In place of calculations or measurements, all entries below give a machine-learned model's estimate of what the named method would yield. Some random noise has been added.

The estimated DFT-r2SCAN prediction for the best-site segregation energy of Y5Ge3 on Ge(111) with substitutional As at the interface (remark: an idealized interface) is about -2.27 eV.
The value we adopt for the estimated DFT-r2SCAN segregation energy per dopant atom of a-Dy0.9Si0.1O1.55 on SiGe(001) with the Cr interstitial at the interface (remark: an idealized interface; a learned potential made the glass) is about -7.3 eV.
We consider interstitial W placed at the a-PrYO3-on-Ge(001) interface (remark: an idealized interface; a learned potential made the glass), for which the estimated DFT-r2SCAN segregation energy (final minus initial energy as the dopant leaves the semiconductor interior for the best interface site) is -3.46 eV.
Using estimated DFT-r2SCAN, we find that the segregation energy per dopant atom for an extra C atom between lattice sites at the Li/Si(001) interface (remark: an idealized interface) is -2.4 eV.
According to estimated DFT-r2SCAN, the segregation energy (final minus initial energy as the dopant leaves the semiconductor interior for the best interface site) for one Ti atom in an interstitial position at the interface of a-Al0.6Hf0.4O1.7 on SiGe(001) (remark: an idealized interface; a learned potential made the glass) equals about -1.95 eV.
